| Crystal | Space group | Theory | Remark | Estimated band gap [eV] |
|---|---|---|---|---|
| O5Ra2W | P2_1 | ML-GW (G0W0@r2SCAN) | - | 4.9 |
| BiNpRb2Te4 | P2/m | ML-HSE06 | - | 1.6 |
| Cu4NiO12Te2Zn | Pnnm | ML-HSE06 | - | 2.7 |
| Ag2S3TeTm3 | P-1 | ML-HSE06 | 4f levels left out | 0.0 |
| AlLu3O6 | Cmc2_1 | ML-HSE06 | - | 5.8 |
| Cs8O19Ta6 | I4/m | ML-HSE06+D3 | - | 5.4 |
| CoO6RhSr2 | Fm-3m | ML-HSE06 | - | 0.0 |
| Mo4O15Y2 | Pna2_1 | ML-HSE06 | - | 4.8 |
| O7Si2UYb | C2 | ML-HSE06 | - | 0.5 |
| Ti2InSiGe3N4 | P-6 | ML-HSE06 | - | 0.0 |
| Ca2Al4NiPdN3 | Pm | ML-HSE06 | - | 0.0 |
| Be2N2Sr | Pc | ML-HSE06 | - | 3.1 |
| Au3IrO18Re3W2 | Pc | ML-HSE06 | - | 0.1 |
| Al3Mg2S2Sb3 | C2 | an ML model of an optimally tuned hybrid with spin-orbit coupling | - | 2.2 |
| As2BaBe2 | Pca2_1 | ML-HSE06 | - | 1.0 |
| AuBa2Pd4Sn3 | P2_1/m | ML-HSE06 | - | 0.0 |
| AcLi3P2 | P-3m1 | ML-HSE06 | - | 1.2 |
| AgLiS4Y2 | C222_1 | ML-DD-r2SCANH with spin-orbit coupling | - | 2.7 |
| As4BaLi2Na3NbNi | P1 | ML-HSE06 | - | 1.0 |
| Br2H16OSi18 | P-1 | ML-HSE06 | - | 2.8 |
| K3RbCu4Sn2Te8 | P2 | ML-HSE06 | - | 1.1 |
| FeGa4Zn | P4/mmm | ML-HSE06 | - | 0.0 |
| Zn3BeTe4 | P-43m | ML-G0W0 with spin-orbit coupling | - | 2.9 |
| Cl2H6N2Pb | C2/m | ML-HSE06 | - | 4.4 |